Estimated by a model fitted to DFT

When a nearest-neighbor Cd_Al–Ni_i pair in alpha-alumina is calculated with estimated HSE06, the E_bind for Cd_Al[-1] + Ni_i[0] → (Cd_Al–Ni_i)[-1] (isolated defects minus complex) is 0.38 eV.